# Predictions of a model fitted to DFT for real and hypothetical materials (not calculations)

Formula	Theory	n-type barrier height [eV]
Ir(111) on ZnO(11−20) (wurtzite structure)	ML-r2SCAN+rVV10 with HSE06 band edges	0.43